A fitted model's guesses for possibly hypothetical materials.

We ran ML-HSE on CsNaHfTe3 (space group P-4b2) and found that its estimated band gap is 1.60 eV. We ran ML-HSE on Al₂Sr₃As₄ (space group No. 15) and found that its estimated band gap is 1.80 eV. We ran ML-HSE on TiRbCsSe₂S (space group No. 12) and found that its estimated band gap is 2.30 eV. When Ba3SrBiO6 (space group R-3) is calculated with ML-HSE, the estimated band gap is 1.12 eV. When Bi₃Li₂NaS₆ (space group No. 123) is calculated with ML-HSE, the estimated band gap is 1.15 eV. We ran ML-HSE on KBa3Na3LiSi8 (space group R3) and found that its estimated band gap is 0.77 eV. When SbAsO4 (space group I-4m2) is calculated with ML-HSE, the estimated band gap is 3.42 eV. We ran ML-HSE on Pb₄Cs₃FrI₁₂ (space group No. 221) and found that its estimated band gap is 1.90 eV. We ran ML-HSE on Na₃KTeO₅ (space group No. 12) and found that its estimated band gap is 3.98 eV. When Ca₂Rb₂Ge₂O₇ (space group No. 162) is calculated with ML-HSE, the estimated band gap is 5.46 eV. When InLaSe₂ (space group No. 38) is calculated with ML-HSE, the estimated band gap is 0.33 eV. When NbV₂O₁₀As₂ (space group No. 39) is calculated with ML-HSE, the estimated band gap is 2.64 eV. We ran ML-HSE on MoNbNaO₆ (space group No. 143) and found that its estimated band gap is 4.57 eV. When BaHo2NiO5 (space group Immm) is calculated with ML-HSE (remark: 4f levels left out), the estimated band gap is 3.68 eV. When Al₂ZnAg₂S₅ (space group No. 38) is calculated with ML-DD-RSH-CAM with spin-orbit coupling, the estimated band gap is 3.05 eV. We ran ML-HSE on Rb3Y3GeS2O14 (space group C2/m) and found that its estimated band gap is 5.91 eV. We ran ML-HSE on IrB6O12 (space group R-3) and found that its estimated band gap is 2.00 eV. When CrHg11As24 (space group C222) is calculated with ML-HSE, the estimated band gap is 0.00 eV. We ran ML-HSE on MgCa₂SO₆ (space group No. 225) and found that its estimated band gap is 5.67 eV. We ran ML-HSE06+D3 on As₂Te₂S (space group No. 166) and found that its estimated band gap is 0.87 eV. We ran ML-HSE on P₁₄Mo₁₄O₇₆Se (space group No. 146) and found that its estimated band gap is 2.67 eV. When Mg2Ga2O5 (space group P-3m1) is calculated with an ML model of an optimally tuned hybrid with spin-orbit coupling, the estimated band gap is 5.21 eV. When NbBr₃F (space group No. 12) is calculated with ML-HSE, the estimated band gap is 2.16 eV. When Cr2NbTe4 (space group P-3m1) is calculated with ML-HSE, the estimated band gap is 0.00 eV.